Values estimated by a neural network for known or invented materials (not calculations).

crystal, space group, system, theory, remark, result
a-Te0.47Ga0.34Ge0.12S0.07, -, -, an ML model of a learned potential, -, ρ 4.97 g/cm3
NaMgScTeO2, Imm2, (010) surface, ML-r2SCAN, -, valence band maximum below the vacuum level 3.79 eV
lutetium orthoniobate (LuNbO4), C2/c, vanadium incorporated on the Nb sublattice, "an ML model of the study of a defect (r2SCAN, against HSE06's band edges)", further charges may be stable, "formation energy of the defect with the Fermi level at mid-gap, under growth conditions that favour it -0.01 eV"
a-Si0.85Li0.15Ox, -, -, ML-r2SCAN+rVV10, a learned potential made the glass, energy of formation -2.93 eV atom⁻¹
P-3m1 Hf2N2S(01-11) on R-3m MgAl2Se4(0001), -, -, ML-r2SCAN+rVV10 with HSE06 band edges, -, valence-band edge of the film above that of the substrate 0.17 eV
film of cubic yttrium hexaboride (111) on rhombohedral zinc metagermanate (0001), -, -, ML-r2SCAN+rVV10 with HSE06 band edges, this method failed a lab check, n-SBH 0.53 eV
CrHoMn3O6, R-3c, for T = 300 K, ML-r2SCAN, -, lattice thermal conductivity without isotope scattering 4.4 W/m·K
BiAgCa2S4, Fmm2, "neutral missing Ca atom (VCa), Ca-rich regime", ML-r2SCAN+rVV10, -, formation energy 6.00 eV
magnesium oxide (110) with a nickel(001) overlayer, -, -, ML-r2SCAN+rVV10, this method failed a lab check, interface separation energy 2.26 J/m²
CdK4AsP, Cm, antisite P on the Cd sublattice (PCd), ML-r2SCAN with HSE06 band edges, further charges may be stable, (0/+1) thermodynamic transition level above the valence band edge 0.76 eV
WSi-terminated pentatungsten trisilicide (110) with a gold(001) overlayer, -, -, ML-r2SCAN+rVV10, this method failed a lab check, interface separation energy 3.44 J/m²
NbV2N2, Immm, -, ML-r2SCAN+rVV10, -, estimated band gap 0.00 eV
R-3m KErTe2(10-14) on R-3m KLaO2(10-14), -, -, ML-r2SCAN+rVV10 with HSE06 band edges, 4f levels left out, valence-band edge of the film above that of the substrate 2.12 eV
TiNaRbO3, C2/c, for T = 300 K, ML-r2SCAN, -, lattice thermal conductivity without isotope scattering 4.1 W/m·K
AlIn2AsS3, Cm, "missing S atom (VS), in the growth environment that most promotes this defect", ML-r2SCAN+rVV10 with HSE06 band edges, further charges may be stable, E_form (EF at midgap) 0.78 eV
TiMgN2, R-3m, -, ML-PBEsol, -, shear modulus G 167 GPa